{"formula": "AgVP₂S₆", "sg": "P-31c, No. 163", "case": "point defect Cl_S", "xc": "ML-HSE06", "remark": "further charges may be stable", "transition level ε(+1/0) measured from the VBM [eV]": 0.89}
{"formula": "rubidium cadmium trichloride", "sg": "Pnma, No. 62", "case": "point defect Al_Cd", "xc": "ML-r2SCAN+rVV10 with HSE06 band edges", "remark": "further charges may be stable", "transition level ε(+1/0) measured from the VBM [eV]": 4.09}
{"formula": "BT2", "sg": "Pnma, No. 62", "case": "point defect Se_O", "xc": "ML-HSE06", "remark": "further charges may be stable", "transition level ε(+1/0) measured from the VBM [eV]": 1.64}
{"formula": "KLuGe₂O₆", "sg": "C2/c, No. 15", "case": "point defect Luᵢ", "xc": "ML-r2SCAN with HSE06 band edges", "remark": "further charges may be stable", "transition level ε(+1/0) measured from the VBM [eV]": 4.80}
{"formula": "HfSe3", "sg": "P21/m", "case": "As on Se's site", "xc": "ML-r2SCAN+rVV10 with HSE06 band edges", "remark": "further charges may be stable", "transition level ε(+1/0) measured from the VBM [eV]": 0.10}
{"formula": "strontium yttrate", "sg": "Fd-3m, No. 227", "case": "point defect S_O", "xc": "ML-HSE06", "remark": "further charges may be stable", "transition level ε(+1/0) measured from the VBM [eV]": 0.99}
{"formula": "CdGaON", "sg": "Pca21", "case": "Ni on Ga's site", "xc": "ML-r2SCAN with HSE06 band edges", "remark": "further charges may be stable", "transition level ε(+1/0) measured from the VBM [eV]": 0.79}
{"formula": "Ga₄TiO₈", "sg": "C2/m, No. 12", "case": "point defect C_Ga", "xc": "ML-r2SCAN with HSE06 band edges", "remark": "further charges may be stable", "transition level ε(+1/0) measured from the VBM [eV]": 3.57}